# Neural-network predictions for real and hypothetical materials (not first-principles results)

Calculations on the O_Sb defect in Nb₂Ir₂GaSb [I-42d, #122] with ML-HSE06 hybrid DFT (remark: further charges may be stable) yield a (+/0) charge transition level above the VBM of 0.24 eV.
Calculations on 1L MoS₂ in contact with Ru (10-11) with ML-r2SCAN+rVV10 yield an ideal work of separation (unrelaxed) of 1.86 J/m2.
Calculations on Si₂GeScS₅ [Cmc2₁, #36] with ML-HSE06 hybrid DFT yield a predicted E_gap of 0.85 eV.
With ML-r2SCAN+rVV10, we obtain for GaPSe4 [C2/c] (remark: without LO-TO splitting) a highest Γ-point phonon frequency of 449 1/cm.
Calculations on a (103)-oriented surface of ScNiSn₂As₂ [P4/mmm, #123] with ML-r2SCAN meta-GGA yield a WF of 4.34 eV.
Calculations on Ca₅Ge₃ [P4/ncc, #130] with ML-r2SCAN meta-GGA yield an incompressibility of 41.8 GPa.
Calculations on bilayer SbSe₂Br₂ with ML-r2SCAN+rVV10 (remark: this method failed a lab check) yield an ideal work of separation of 0.227 J/m2.
Calculations on a (100)-oriented surface of RbThO₃ [Pbcm, #57] (from the bulk band edges) with ML-HSE06 hybrid DFT yield an IP of 4.11 eV.